Machine-learning estimates for known or invented materials (not first-principles results)

Task: estimate the ML model of a learned potential result for glassy magnesium silicon aluminum titanium oxynitride (Si/(Mg+Si+Al+Ti) = 0.31, Al/(Mg+Si+Al+Ti) = 0.26, Ti/(Mg+Si+Al+Ti) = 0.07, N/(N+O) = 0.4).
Answer: ρ 2.92 g/cm^3

Q: What does an ML model of a learned potential give for amorphous Al46Si44La10 oxide?
A: The ρ is 2.95 g/cm^3.

Task: estimate the ML model of a learned potential result for glassy silicon tantalum yttrium oxynitride (Ta/(Si+Ta+Y) = 0.33, Y/(Si+Ta+Y) = 0.08, N/(N+O) = 0.26).
Answer: ρ 4.57 g/cm^3

Task: estimate the ML model of a learned potential result for glassy silicon tantalum aluminum yttrium oxynitride (Ta/(Si+Ta+Al+Y) = 0.27, Al/(Si+Ta+Al+Y) = 0.07, Y/(Si+Ta+Al+Y) = 0.06, N/(N+O) = 0.28).
Answer: ρ 4.28 g/cm^3

Q: What does an ML model of a learned potential give for glassy La0.62Y0.24Si0.14O1.57?
A: The ρ is 5.46 g/cm^3.

Task: estimate the ML model of a learned potential result for glassy silicon tantalum oxynitride (Ta/(Si+Ta) = 0.27, N/(N+O) = 0.35).
Answer: ρ 4.12 g/cm^3

Q: What does an ML model of a learned potential give for glassy Ga0.18As0.57Te0.25?
A: The ρ is 5.00 g/cm^3.

Q: What does an ML model of a learned potential give for amorphous Al48Mg26Si21Ti5 oxide?
A: The ρ is 2.75 g/cm^3.

Task: estimate the ML model of a learned potential result for amorphous As68Y32 oxynitride with 18% N.
Answer: ρ 4.49 g/cm^3

Task: estimate the ML model of a learned potential result for amorphous La54Sb43Ti3 oxide.
Answer: ρ 5.40 g/cm^3

Task: estimate the ML model of a learned potential result for glassy Ge0.04Sb0.35Te0.46Se0.15.
Answer: ρ 5.76 g/cm^3

Task: estimate the ML model of a learned potential result for amorphous Sb33Ge22Si7Te38.
Answer: ρ 5.50 g/cm^3